CoGa2Sr (Pnma, No. 62) by ML-r²SCAN => permittivity at 633 nm (ε1) 2.1
Au2LaPdSc (Imm2, No. 44) by ML-r²SCAN => permittivity at 633 nm (ε1) -1.7
Mn5Bi5S14 (C2) by ML-r²SCAN => permittivity at 633 nm (ε1) 10.4
LiRh3Zn2 (P4/mmm, No. 123) by ML-r²SCAN => permittivity at 633 nm (ε1) -3.6
Co3Pt2 (P-3m1, No. 164) by ML-r²SCAN => permittivity at 633 nm (ε1) -13.7
Ge3NNb5 (P63/mcm, No. 193) by ML-r²SCAN => permittivity at 633 nm (ε1) 0.7
Ga3NbPd12 (P4/mmm, No. 123) by ML-r²SCAN => permittivity at 633 nm (ε1) -4.1
Ga2PdSnSr2 (P-3, No. 147) by ML-r²SCAN => permittivity at 633 nm (ε1) -3.6
Li4Ni10Si3 (Im-3m, No. 229) by ML-r²SCAN => permittivity at 633 nm (ε1) -9.1
AlNbPt (P63/mmc, No. 194) by ML-r²SCAN => permittivity at 633 nm (ε1) -4.8
TaRuRhPt (Pmmm) by ML-r²SCAN => permittivity at 633 nm (ε1) 16.9
LaRhSTa (P4/nmm, No. 129) by ML-r²SCAN => permittivity at 633 nm (ε1) 4.1
LaMg4In2 (Pnnm) by ML-r²SCAN => permittivity at 633 nm (ε1) -10.0
BiGePbTl (Cm, No. 8) by ML-r²SCAN => permittivity at 633 nm (ε1) -7.3
BiAg5 (Cmmm) by ML-r²SCAN => permittivity at 633 nm (ε1) -12.7
AlCu2Pd3Sb4 (Aem2, No. 39) by ML-r²SCAN => permittivity at 633 nm (ε1) -5.2